Estimated by a model fitted to DFT

* 4H-SiC (P63mc), interstitial Si next to interstitial vanadium (V, which isn't a vacancy): estimated HSE binding energy E<sub>b</sub> ((Si<sub>i</sub>-vanadium<sub>i</sub>)<sup>+2</sup> formed from Si<sub>i</sub><sup>+1</sup> + vanadium<sub>i</sub><sup>+1</sup>, positive if bound) 1.72 eV
* α-aluminum(III) oxide, (Ca<sub>Al</sub>–K<sub>Al</sub>) defect complex: ML-HSE binding energy E<sub>b</sub> (Fermi level at the conduction band minimum, positive if bound) -0.54 eV
* zinc-blende SiGe (F-43m), vacancy of Si next to interstitial Fe, an ordered alloy: ML-estimated HSE binding energy E<sub>b</sub> (neutral defects, positive if bound) 1.5 eV
* indium gallium zinc oxide (InGaZnO<sub>4</sub>) (P2/m), (Y<sub>Ga</sub>–Vac<sub>O</sub>) defect complex, modeled as an ordered alloy: ML-HSE binding energy E<sub>b</sub> (neutral defects, positive if bound) 0.07 eV
* C (Fd-3m), La on C's site next to Pd on C's site: surrogate HSE binding energy E<sub>b</sub> (neutral defects, positive if bound) 4.51 eV
* hafnium zirconate (HfZrO<sub>4</sub>) (Pc), (Na<sub>Zr</sub>–Sc<sub>Hf</sub>) defect complex, modeled as an ordered alloy: ML-predicted HSE binding energy E<sub>b</sub> ((Na<sub>Zr</sub>-Sc<sub>Hf</sub>)<sup>-4</sup> formed from Na<sub>Zr</sub><sup>-3</sup> + Sc<sub>Hf</sub><sup>-1</sup>, positive if bound) -0.39 eV
* indium monophosphide (InP), (Hf<sub>In</sub>–Zn<sub>In</sub>) defect complex: ML-HSE binding energy E<sub>b</sub> ((Hf<sub>In</sub>-Zn<sub>In</sub>)<sup>0</sup> formed from Hf<sub>In</sub><sup>+1</sup> + Zn<sub>In</sub><sup>-1</sup>, positive if bound) 0.3 eV
* calcium difluoride (CaF<sub>2</sub>) (Fm-3m), (Mo<sub>Ca</sub>–N<sub>F</sub>) defect complex: surrogate HSE binding energy E<sub>b</sub> (neutral defects, positive if bound) 5.93 eV
* zinc monoxide (ZnO), (Ti<sub>Zn</sub>–H<sub>i</sub>) defect complex: estimated HSE binding energy E<sub>b</sub> (neutral defects, positive if bound) -0.34 eV
* gallium monoarsenide (GaAs), (Sc<sub>Ga</sub>–Vac<sub>As</sub>) defect complex: ML-predicted HSE binding energy E<sub>b</sub> (neutral defects, positive if bound) 0.71 eV
* ceria (CeO2) (Fm-3m), Ca on Ce's site next to interstitial C: ML-predicted HSE binding energy E<sub>b</sub> ((Ca<sub>Ce</sub>-C<sub>i</sub>)<sup>-2</sup> formed from Ca<sub>Ce</sub><sup>-2</sup> + C<sub>i</sub><sup>0</sup>, positive if bound) 0.7 eV
* alpha-quartz silicon(IV) oxide (P3<sub>2</sub>21), (F<sub>O</sub>–Na<sub>Si</sub>) defect complex: ML-HSE binding energy E<sub>b</sub> ((F<sub>O</sub>-Na<sub>Si</sub>)<sup>+2</sup> formed from F<sub>O</sub><sup>+1</sup> + Na<sub>Si</sub><sup>+1</sup>, positive if bound) 1.58 eV
* h-boron nitride, (Sb<sub>B</sub>–Vac<sub>B</sub>) defect complex: ML-estimated HSE binding energy E<sub>b</sub> ((Sb<sub>B</sub>-Vac<sub>B</sub>)<sup>+1</sup> formed from Sb<sub>B</sub><sup>+2</sup> + Vac<sub>B</sub><sup>-1</sup>, positive if bound) 4.03 eV
* gallium mononitride (GaN), (La<sub>Ga</sub>–C<sub>i</sub>) defect complex: ML-estimated HSE binding energy E<sub>b</sub> (Fermi level in the middle of the gap, positive if bound) 0.4 eV
* monoclinic hafnium(IV) oxide, (Ca<sub>Hf</sub>–Cr<sub>i</sub>) defect complex: estimated HSE binding energy E<sub>b</sub> (neutral defects, positive if bound) 5.62 eV
* elemental silicon (Si), (Cr<sub>i</sub>–F<sub>i</sub>) defect complex: surrogate HSE binding energy E<sub>b</sub> ((Cr<sub>i</sub>-F<sub>i</sub>)<sup>+2</sup> formed from Cr<sub>i</sub><sup>+1</sup> + F<sub>i</sub><sup>+1</sup>, positive if bound) -0.07 eV
* bixbyite diindium trioxide, (P<sub>In</sub>–P<sub>O</sub>) defect complex: ML-estimated HSE binding energy E<sub>b</sub> ((P<sub>In</sub>-P<sub>O</sub>)<sup>+1</sup> formed from P<sub>In</sub><sup>+2</sup> + P<sub>O</sub><sup>-1</sup>, positive if bound) 2.25 eV
* monoclinic gallium sesquioxide, (Ti<sub>Ga</sub>–Li<sub>i</sub>) defect complex: surrogate HSE binding energy E<sub>b</sub> (Fermi level at the host's own trapped hole's level, positive if bound) -0.38 eV
* gallium monophosphide (GaP), (O<sub>P</sub>–Cl<sub>i</sub>) defect complex: estimated HSE binding energy E<sub>b</sub> ((O<sub>P</sub>-Cl<sub>i</sub>)<sup>+2</sup> formed from O<sub>P</sub><sup>+1</sup> + Cl<sub>i</sub><sup>+1</sup>, positive if bound) 0.45 eV
* magnesium monoxide (MgO), (C<sub>Mg</sub>–I<sub>O</sub>) defect complex: ML-HSE binding energy E<sub>b</sub> ((C<sub>Mg</sub>-I<sub>O</sub>)<sup>+1</sup> formed from C<sub>Mg</sub><sup>0</sup> + I<sub>O</sub><sup>+1</sup>, positive if bound) 1.89 eV
* anatase (titanium(IV) oxide), (F<sub>O</sub>–Mo<sub>Ti</sub>) defect complex: estimated HSE binding energy E<sub>b</sub> ((F<sub>O</sub>-Mo<sub>Ti</sub>)<sup>+2</sup> formed from F<sub>O</sub><sup>+1</sup> + Mo<sub>Ti</sub><sup>+1</sup>, positive if bound) -0.19 eV
* cubic Sc2O3 (Ia-3), vacancy of Sc next to interstitial Fe: ML-estimated HSE binding energy E<sub>b</sub> (neutral defects, positive if bound) 7.51 eV
* gallium(III) antimonide (GaSb), (S<sub>Sb</sub>–Sn<sub>Ga</sub>) defect complex: ML-HSE binding energy E<sub>b</sub> (Fermi level at the conduction band minimum, positive if bound) 0.72 eV
* wurtzite AlN (P63mc), P on Al's site next to interstitial N: ML-estimated HSE binding energy E<sub>b</sub> ((P<sub>Al</sub>-N<sub>i</sub>)<sup>+2</sup> formed from P<sub>Al</sub><sup>+2</sup> + N<sub>i</sub><sup>0</sup>, positive if bound) 0.67 eV